Read every value below as a machine-learned estimate of what the stated method would give, not as a calculation or measurement. Some random noise has been added.

Q: What is the ML-predicted r²SCAN segregation energy per dopant atom for a substitutional arsenic atom at the interface of V (bcc) on Si (110) (remark: an idealized interface)? A: -0.7 eV.
ML-predicted r²SCAN predicts the interface segregation energy (lowest-energy interface site minus semiconductor bulk site) for one oxygen atom in an interstitial position at the interface between ScNi2Ga and Si (111) (remark: an idealized interface) to be -0.9 eV.
The ML-predicted r²SCAN prediction for the best-site segregation energy of an extra platinum atom between lattice sites in the interfacial region of Os/Si (110) (remark: an idealized interface) is -2.1 eV.
The ML-predicted r²SCAN number for the segregation energy (best interface site versus semiconductor bulk, negative values favour pile-up) of selenium on the Si sublattice at the interface that Si (110) forms with Pt3In (remark: an idealized interface) is -2.12 eV.
The ML-predicted r²SCAN result for the segregation energy per dopant atom of the Mo_i defect at the Ge (001) face beneath a layer of Tl (remark: an idealized interface) is -1.6 eV.
With exchange and correlation described by ML-predicted r²SCAN, the best-site segregation energy for the nickel interstitial where Mg2La meets Si (111) (remark: an idealized interface) is -2.0 eV.
Turning to one niobium atom in an interstitial position at the interface between Eu and SiGe (001) (remark: an idealized interface), the ML-predicted r²SCAN interface segregation energy (referenced to the dopant inside the semiconductor, negative if the best interface site attracts it) amounts to -2.5 eV.
In ML-predicted r²SCAN, the segregation energy (best interface site versus semiconductor bulk, negative values favour pile-up) associated with carbon occupying one Si site at an interface site in the a-Al0.6Nd0.4O1.5/Si (001) stack (remark: an idealized interface; a learned potential made the glass) is about -1.1 eV.
For the bulk-to-interface transfer energy (dopant energy at the best interface site minus that in the semiconductor) of one tin atom in place of a host Si atom at the La (fcc)/Si (001) interface (remark: an idealized interface), ML-predicted r²SCAN yields -0.60 eV.
We consider substitutional antimony on the Si site at the junction of PdCu3 (relaxed from COD 5910109) and SiGe (110) (remark: an idealized interface), for which the ML-predicted r²SCAN interface segregation energy (lowest-energy interface site minus semiconductor bulk site) is -0.9 eV.
Q: What is the ML-predicted r²SCAN interface segregation energy (lowest-energy interface site minus semiconductor bulk site) for niobium at an interstitial site at the interface that Si (001) forms with Cr3Ga (remark: an idealized interface)? A: -3.0 eV.
In the ML-predicted r²SCAN description of interstitial iron at an interface site in the Ba/Si (001) stack (remark: an idealized interface), the best-site segregation energy is about -1.2 eV.
